| Crystal | Method | Remark | Electron barrier [eV] |
|---|---|---|---|
| Os on diamond(001) | ML-r2SCAN with HSE06 band edges | this method failed a lab check | 4.43 |